ML estimates for possibly hypothetical materials

With ML-DFT-r2SCAN, we obtain for an orthorhombic Y$_3$ScAu$_2$(110) slab (space group Pmc2$_1$, orthorhombic) an E$_{ads}$(N) from r2SCAN of -3.0 eV. Calculations on a tetragonal AgCd$_2$AlS$_4$(100) slab (space group I-42m, tetragonal) (from the bulk band edges) with ML-DFT-r2SCAN yield an ionization potential of 6.6 eV. With an ML model of a dielectric-dependent hybrid with spin–orbit coupling, we obtain for LaScO3/La0.5Y0.5Sc0.5In0.5O3 on GdScO3(001) (remark: this method failed a lab check) a conduction-band offset (La$_{0.5}$Y$_{0.5}$Sc$_{0.5}$In$_{0.5}$O$_3$ minus LaScO$_3$) of 0.2 eV. With ML-DFT-r2SCAN, we obtain for monoclinic Be$_3$GeAsN$_5$ (space group C2, monoclinic) a modulus of rigidity (G) of 163 GPa.